# Properties predicted by machine learning for materials that may not exist (not first-principles results)

When the Sn(101)/single-layer SnS2 junction is calculated with ML-r²SCAN+rVV10 with HSE06 band edges (remark: this method failed a lab check), the n-type Schottky barrier is 0.2 eV. We ran ML-r²SCAN+rVV10 with HSE06 band edges on monolayer ZrNCl on ZrTe2 (remark: this method failed a lab check) and found that its n-type Schottky barrier is 0.4 eV. When the Mg(10-10)/single-layer SnSe2 junction is calculated with ML-r²SCAN+rVV10 with HSE06 band edges (remark: this method failed a lab check), the n-type Schottky barrier is 0.0 eV. When the Ru(0001)/single-layer h-BN junction is calculated with ML-r²SCAN+rVV10 with HSE06 band edges (remark: this method failed a lab check), the n-type Schottky barrier is 2.9 eV. When monolayer α-In2Se3 (octahedral In down) on Sn(100) is calculated with ML-r²SCAN+rVV10 with HSE06 band edges (remark: this method failed a lab check), the n-type Schottky barrier is -0.5 eV. When the Ru(10-11)/single-layer InSe junction is calculated with ML-r²SCAN+rVV10 with HSE06 band edges (remark: this method failed a lab check), the n-type Schottky barrier is 1.0 eV. When monolayer InSe on CoSi2(110) is calculated with ML-r²SCAN+rVV10 with HSE06 band edges (remark: this method failed a lab check), the n-type Schottky barrier is 0.5 eV. We ran ML-r²SCAN+rVV10 with HSE06 band edges on monolayer PtS2 on NiTe2 (remark: this method failed a lab check) and found that its n-type Schottky barrier is 0.7 eV. When monolayer GaTe on ZrSiTe is calculated with ML-r²SCAN+rVV10 with HSE06 band edges (remark: this method failed a lab check), the n-type Schottky barrier is 1.3 eV. When monolayer WSi2N4 on Ru(11-20) is calculated with ML-r²SCAN+rVV10 with HSE06 band edges (remark: this method failed a lab check), the n-type Schottky barrier is 0.6 eV. We ran ML-r²SCAN+rVV10 with HSE06 band edges on the Ta(110)/single-layer MoSi2N4 junction (remark: this method failed a lab check) and found that its n-type Schottky barrier is 0.6 eV. When the W(110)/single-layer ZrSe2 junction is calculated with ML-r²SCAN+rVV10 with HSE06 band edges (remark: this method failed a lab check), the n-type Schottky barrier is 0.4 eV. When the Pd(111)/single-layer HfSe2 junction is calculated with ML-r²SCAN+rVV10 with HSE06 band edges (remark: this method failed a lab check), the n-type Schottky barrier is 0.4 eV. We ran ML-r²SCAN+rVV10 with HSE06 band edges on the HfTe2/single-layer h-BN junction (remark: this method failed a lab check) and found that its n-type Schottky barrier is 3.8 eV. When the ZrSiSe/single-layer MoSe2 junction is calculated with ML-r²SCAN+rVV10 with HSE06 band edges (remark: this method failed a lab check), the n-type Schottky barrier is 1.2 eV. We ran ML-r²SCAN+rVV10 with HSE06 band edges on the PtTe/single-layer GaSe junction (remark: this method failed a lab check) and found that its n-type Schottky barrier is 1.4 eV. When the 1T-TaSe2/single-layer MoTe2 junction is calculated with ML-r²SCAN+rVV10 with HSE06 band edges (remark: this method failed a lab check), the n-type Schottky barrier is 1.1 eV. When monolayer PtS2 on As(0001) is calculated with ML-r²SCAN+rVV10 with HSE06 band edges (remark: this method failed a lab check), the n-type Schottky barrier is 0.4 eV. We ran ML-r²SCAN+rVV10 with HSE06 band edges on the Pt(111)/single-layer MoS2 junction (remark: this method failed a lab check) and found that its n-type Schottky barrier is 0.9 eV. When the CoSi2(110)/single-layer MoSe2 junction is calculated with ML-r²SCAN+rVV10 with HSE06 band edges (remark: this method failed a lab check), the n-type Schottky barrier is 0.7 eV. We ran ML-r²SCAN+rVV10 with HSE06 band edges on the TaSe2/single-layer PbI2 junction (remark: this method failed a lab check) and found that its n-type Schottky barrier is 1.4 eV. When the TiSe2/single-layer SnO junction is calculated with ML-r²SCAN+rVV10 with HSE06 band edges (remark: this method failed a lab check), the n-type Schottky barrier is 3.0 eV. When the V(110)/single-layer α-In2Se3 (tetrahedral In down) junction is calculated with ML-r²SCAN+rVV10 with HSE06 band edges (remark: this method failed a lab check), the n-type Schottky barrier is 0.5 eV. We ran ML-r²SCAN+rVV10 with HSE06 band edges on the Fe(100)/single-layer Bi2Te3 junction (remark: this method failed a lab check) and found that its n-type Schottky barrier is -0.7 eV.